ML estimates for possibly hypothetical materials

ML-r2SCAN run on SrPd₄Al₈ in I4/mmm finished: wavelength of the reflectance dip = 531 nm
ML-r2SCAN run on V₃Rh in Fm3̄m finished: 700–1350 nm absorption cross section per volume of a sphere in water in the small-particle limit = 2.44 μm²/μm³
ML-r2SCAN run on BiGaTeO₆ in P3̄1c finished: average phonon frequency = 362 cm-1
ML-r2SCAN+rVV10 run on Ca (111)/cubic TaN (100) finished: work function difference (Ca minus TaN) = 0.06 eV